Approximate values: calculated results with some random noise added.

In the approximate r2SCAN description of diffusion of interstitial P in zinc-blende ZnTe (F-43m, q = +1), the migration barrier (in all three dimensions) is 1.26 eV.
This section concerns migration of the As(Ge)–V(Ge) pair in diamond-cubic germanium (Fd-3m, q = -2, unpaired electrons: 1) (remark: At the lowest form or the saddle a carrier is only weakly bound, and spreads over much of the supercell; The program warned of excitonic_instability at the lowest form or on the highest hop, so an electronic state may not be the lowest), whose migration barrier (in all three dimensions) in approximate r2SCAN is about 0.39 eV.
Approximate r2SCAN | diffusion of interstitial B in fcc gold (Fm-3m) | migration barrier (in all three dimensions) | about 0.2 eV
System: diffusion of interstitial K in bulk 2H-tungsten disulphide (P6_3/mmc, q = +1) (remark: r2SCAN's barrier changed by -0.36 eV from the smaller supercell to the larger, so it may not be converged in the cell's size); functional: approximate r2SCAN; migration barrier (within the (0 0 1) plane): 1.39 eV.
Turning to diffusion of interstitial Au in tetragonal strontium titanium oxide (I4/mcm, q = +1), the approximate r2SCAN migration barrier (in all three dimensions) amounts to about 1.68 eV.
